Estimates, from a fitted model

Columns: ML-estimated band-gap energy [eV]; ML-estimated volume per atom [Å³]; ML-estimated energy of formation [eV/atom]
ordered K0.5Cs0.5CNSe (Pbca) is 4.3 25.7 -0.36
In3 O7 P1 is 4.2 12.32 -2.1
Ca2 Nb1 Nd1 O6 is 3.9 13.54 -3.4
Tb0.08Dy0.92Cl3 is 6.0 26.2 -2.6
S6 Sn1 Tl6 Zn1 is 1.7 26.7 -0.47
Te0.05SeS0.95 is 2.0 27.3 0.02
Cd2.3Hg0.7AsS4I is 2.4 25.5 -0.48
Ge0.4Sn0.6O2 is 3.9 10.86 -2.0
Fm-3m Rb2Se0.3S0.7 is 2.4 39.7 -1.3
Ge3 In1 Na1 S8 is 2.9 23.7 -0.67
As3 Ce1 Zn3 is 0.33 21.5 -0.66
F1 K1 O3 Si1 Sr1 is 6.8 15.81 -3.2
Cs1 P1 S4 Zn1 (I-4) is 3.7 27.3 -0.9
Ga1 H4 Rb1 is 6.0 17.15 -0.23
As2 K1 S8 V1 is 1.6 24.0 -0.51
Y2Zr2O7 is 4.8 13.08 -3.8
In1 Pb1 Se3 Tl1 is 1.2 28.6 -0.53
Ag2 Si1 Te3 is 0.9 29.2 -0.13
Rb0.04K0.96AuO2 is 1.8 17.13 -0.9
Li0.195Rb0.585MnO2 is 1.6 13.70 -2.0
Al2Br2O5Sr3 is 5.5 17.22 -3.2
SiC6P2F0.9H17.1Cl4 is 5.6 12.67 -0.36
Al0.8Mn0.2N is 3.7 10.71 -1.4
Ge1 In2 Te1 is 0.37 31.5 -0.20